Surrogate-model predictions

ML-estimated r2SCAN+rVV10 run on Fm-3m Co(100) on P21/c Ba2TiO4(001) (remark: this method failed a lab check: work of separation) finished: ideal work of separation (W_sep) = 0.73 J/m^2
ML-estimated r2SCAN+rVV10 run on Ti8C5 (01-12) on top of ZrTe3 (001) finished: ideal work of separation (W_sep) = 1.89 J/m^2